## HgPdBr6 (space group C2/c)
ML-r2SCAN results
estimated electronic band gap: 1.01 eV